{"compound": "Ga7SbTe20", "space_group": "Cm", "method": "ML-DD-RSH-CAM with spin-orbit coupling", "predicted E_gap [eV]": 1.01}
{"compound": "TmAlO₃", "space_group": "No. 190", "method": "ML-PBE0", "remark": "4f levels left out", "predicted E_gap [eV]": 6.79}
{"compound": "Hf₂NiRuSb₂", "space_group": "No. 122", "method": "ML-HSE06", "predicted E_gap [eV]": 0.84}
{"compound": "RbHg2F8", "space_group": "P-1", "method": "ML-HSE06", "predicted E_gap [eV]": 0.67}
{"compound": "AmCuSiBi₂Se₆", "space_group": "No. 23", "method": "ML-HSE06", "predicted E_gap [eV]": 1.12}
{"compound": "CaMn₄Se₈", "space_group": "No. 166", "method": "ML-HSE06", "predicted E_gap [eV]": 0.00}
{"compound": "V₂O(AsO₄)", "space_group": "No. 147", "method": "ML-HSE06", "predicted E_gap [eV]": 2.01}
{"compound": "SrAs₂I₆", "space_group": "No. 81", "method": "ML-HSE06", "predicted E_gap [eV]": 2.21}
{"compound": "Cs3RbSn4F24", "space_group": "P1", "method": "ML-HSE06", "predicted E_gap [eV]": 5.40}
{"compound": "Ag₈Ir(BC₄N₄)₇(CN)₄", "space_group": "No. 1", "method": "ML-HSE06", "predicted E_gap [eV]": 4.32}
{"compound": "K2CaNpTe4", "space_group": "P2/m", "method": "ML-HSE06", "predicted E_gap [eV]": 1.27}
{"compound": "Rb₂LiBiCl₆", "space_group": "No. 225", "method": "ML-HSE06", "predicted E_gap [eV]": 4.49}
{"compound": "Cd6Co2RuO12", "space_group": "C2/m", "method": "ML-HSE06", "predicted E_gap [eV]": 0.89}
{"compound": "Cs₂P₂S₆", "space_group": "No. 71", "method": "ML-DD-r²SCANH with spin-orbit coupling", "predicted E_gap [eV]": 4.09}
{"compound": "P₂CNO₂F₁₂", "space_group": "No. 2", "method": "ML-HSE06", "predicted E_gap [eV]": 4.35}
{"compound": "Cu₂MgSiTe₄", "space_group": "No. 166", "method": "ML-GW (G0W0@HSE06)", "predicted E_gap [eV]": 0.45}
{"compound": "Na3InP20S32", "space_group": "I-42m", "method": "ML-HSE06", "predicted E_gap [eV]": 2.73}
{"compound": "La₃PN₂", "space_group": "No. 164", "method": "ML-HSE06", "predicted E_gap [eV]": 0.34}
{"compound": "Hf8H12NO5PTe2", "space_group": "P21/m", "method": "ML-HSE06", "predicted E_gap [eV]": 1.05}
{"compound": "Na₂Sb₄O₁₁", "space_group": "No. 167", "method": "ML-DD-r²SCANH with spin-orbit coupling", "predicted E_gap [eV]": 4.89}
{"compound": "Cs₂Cu₃Se₄", "space_group": "No. 12", "method": "ML-HSE06", "predicted E_gap [eV]": 0.00}
{"compound": "AuGaZrO₄", "space_group": "No. 8", "method": "ML-HSE06", "predicted E_gap [eV]": 2.04}
{"compound": "CuTh₂(PO₄)₃", "space_group": "No. 15", "method": "ML-HSE06", "predicted E_gap [eV]": 4.83}
{"compound": "Sr₂RhAs₂", "space_group": "No. 12", "method": "ML-HSE06", "predicted E_gap [eV]": 0.00}
{"compound": "CdSn2O2BrCl", "space_group": "I4/m", "method": "ML-HSE06", "predicted E_gap [eV]": 2.89}
{"compound": "BaRaAl₂Se₅", "space_group": "No. 4", "method": "ML-HSE06", "predicted E_gap [eV]": 3.30}
{"compound": "Zr₄AsTe₅", "space_group": "No. 12", "method": "ML-HSE06", "predicted E_gap [eV]": 0.00}
{"compound": "CrPd₁₂Pt₃", "space_group": "No. 123", "method": "ML-HSE06", "predicted E_gap [eV]": 0.00}
{"compound": "Cs6K3Gd2RhCl18", "space_group": "P-1", "method": "ML-HSE06", "predicted E_gap [eV]": 3.81}
{"compound": "Na₂SiTeO₆", "space_group": "No. 146", "method": "ML-HSE06", "predicted E_gap [eV]": 5.32}
{"compound": "RbLiSnF₆", "space_group": "No. 115", "method": "ML-HSE06", "predicted E_gap [eV]": 7.89}
{"compound": "NaPbBiS₃", "space_group": "No. 11", "method": "ML-HSE06", "predicted E_gap [eV]": 1.84}